ML estimates for known or invented materials (not simulated directly):

According to ML-r²SCAN with HSE06 band edges, a nitrogen-on-oxygen substitution (N_O) in calcium orthogermanate (Ca2GeO4) (Imma, #74) (remark: further charges may be stable) has an E(-/0) - E_VBM of 2.2 eV.
According to ML-DFT-HSE06, As on Se's site in La3CuSnSe7 (P63) (remark: further charges may be stable) has an E(-/0) - E_VBM of 0.7 eV.
At the ML-DFT-HSE06 level, O on C's site in SrBeC4O4 (I4/mcm) (remark: further charges may be stable) shows an E(-/0) - E_VBM of 2.7 eV.
According to ML-r²SCAN+rVV10 with HSE06 band edges, a cobalt-on-zinc substitution (Co_Zn) in Zn2LiPSe (R3m, #160) (remark: further charges may be stable) has an E(-/0) - E_VBM of 1.5 eV.
According to ML-DFT-HSE06, Li on Cd's site in HgCd3Se4 (Pmn21) (remark: further charges may be stable) has an E(-/0) - E_VBM of 0.0 eV.
According to ML-r²SCAN+rVV10 with HSE06 band edges, a phosphorus-on-sulfur substitution (P_S) in tin monosulfide (SnS) (Pnma, #62) (remark: further charges may be stable) has an E(-/0) - E_VBM of 0.0 eV.
According to ML-DD-RSH-CAM, a magnesium-on-indium substitution (Mg_In) in AlInCu2S4 (I-4, #82) (remark: further charges may be stable) has an E(-/0) - E_VBM of 0.8 eV.
According to ML-DD-RSH-CAM, N on O's site in CdGaON (Pca21) (remark: further charges may be stable) has an E(-/0) - E_VBM of 1.3 eV.
At the ML-DFT-HSE06 level, the oxygen self-interstitial (O_i) in boron arsenate (BAsO4) (P3121, #152) (remark: further charges may be stable) shows an E(-/0) - E_VBM of 3.8 eV.
According to ML-DFT-HSE06, Al on Bi's site in SrBiO2Br (Cmcm) (remark: further charges may be stable) has an E(-/0) - E_VBM of 3.7 eV.
At the ML-DD-RSH-CAM level, a nitrogen-on-oxygen substitution (N_O) in Sr2ZnB2O6 (R-3m, #166) (remark: further charges may be stable) shows an E(-/0) - E_VBM of 3.9 eV.
According to ML-DFT-HSE06, a tin-on-arsenic substitution (Sn_As) in metaarsenic acid (HAsO3) (P-1, #2) (remark: further charges may be stable) has an E(-/0) - E_VBM of 1.8 eV.
At the ML-r²SCAN+rVV10 with HSE06 band edges level, the phosphorus vacancy (V_P) in Sc2Sr3P4 (C2/c, #15) (remark: further charges may be stable) shows an E(-/0) - E_VBM of 1.9 eV.
According to ML-DFT-HSE06, the copper vacancy (V_Cu) in In2CuAgTe4 (I-42m, #121) (remark: further charges may be stable) has an E(-/0) - E_VBM of 0.0 eV.
At the ML-r²SCAN with HSE06 band edges level, the sodium vacancy (V_Na) in InNa3S3 (C2/c, #15) (remark: further charges may be stable) shows an E(-/0) - E_VBM of 1.0 eV.
According to ML-r²SCAN with HSE06 band edges, a copper-on-tin substitution (Cu_Sn) in Sn2ZrCaO6 (P4/ncc, #130) (remark: further charges may be stable) has an E(-/0) - E_VBM of 1.0 eV.
According to ML-r²SCAN with HSE06 band edges, La vacancy in CuLaF4 (I4/mcm) (remark: further charges may be stable) has an E(-/0) - E_VBM of 1.2 eV.
At the ML-DFT-HSE06 level, an aluminum-on-manganese substitution (Al_Mn) in manganese antimonate (MnSb2O6) (P63/mcm, #193) (remark: further charges may be stable) shows an E(-/0) - E_VBM of 3.1 eV.
According to ML-r²SCAN with HSE06 band edges, a copper-on-zinc substitution (Cu_Zn) in Ga2ZnSiAs4 (I-42m, #121) (remark: further charges may be stable) has an E(-/0) - E_VBM of 0.1 eV.
At the ML-r²SCAN+rVV10 with HSE06 band edges level, a nitrogen-on-tellurium substitution (N_Te) in zincblende zinc telluride (remark: further charges may be stable) shows an E(-/0) - E_VBM of 0.1 eV.
At the ML-r²SCAN with HSE06 band edges level, Be on Y's site in Al7YN8 (Cm) (remark: further charges may be stable) shows an E(-/0) - E_VBM of 1.3 eV.
According to ML-DD-RSH-CAM, N vacancy in Mg2BN2F (Pnma) (remark: further charges may be stable) has an E(-/0) - E_VBM of 5.4 eV.
According to ML-r²SCAN with HSE06 band edges, an aluminum-on-titanium substitution (Al_Ti) in Sn7TiO16 (Immm, #71) (remark: further charges may be stable) has an E(-/0) - E_VBM of 0.9 eV.
According to ML-r²SCAN with HSE06 band edges, interstitial O in Mg2SiP6O19 (R-3m) (remark: further charges may be stable) has an E(-/0) - E_VBM of 2.9 eV.
According to ML-DFT-HSE06, Ni on Au's site in MgAu2SnS4 (P2) (remark: further charges may be stable) has an E(-/0) - E_VBM of 1.8 eV.
According to ML-r²SCAN+rVV10 with HSE06 band edges, a rhenium-on-aluminum substitution (Re_Al) in aluminium sulfide (Al2S3) (P6122, #178) (remark: further charges may be stable) has an E(-/0) - E_VBM of 2.3 eV.
According to ML-r²SCAN with HSE06 band edges, a selenium-on-fluorine antisite defect (Se_F) in AgSrSeF (P4/nmm, #129) (remark: further charges may be stable) has an E(-/0) - E_VBM of 0.6 eV.
According to ML-r²SCAN with HSE06 band edges, a calcium-on-thallium antisite defect (Ca_Tl) in TlCa2CuS4 (I-42m, #121) (remark: further charges may be stable) has an E(-/0) - E_VBM of 0.4 eV.
At the ML-r²SCAN with HSE06 band edges level, a substitutional phosphorus atom (P_Si) in silicon (Si) (Cmcm, #63) (remark: further charges may be stable) shows an E(-/0) - E_VBM of 1.3 eV.
According to ML-r²SCAN with HSE06 band edges, a nitrogen-on-oxygen substitution (N_O) in beryllium oxide (BeO) (P63mc, #186) (remark: further charges may be stable) has an E(-/0) - E_VBM of 2.9 eV.
According to ML-r²SCAN with HSE06 band edges, a beryllium-on-gallium substitution (Be_Ga) in gallium(III) selenide (Ga2Se3) (Cc, #9) (remark: further charges may be stable) has an E(-/0) - E_VBM of 0.5 eV.
At the ML-r²SCAN+rVV10 with HSE06 band edges level, the sodium vacancy (V_Na) in PuNa2SbSe4 (P2/m, #10) (remark: further charges may be stable) shows an E(-/0) - E_VBM of 0.1 eV.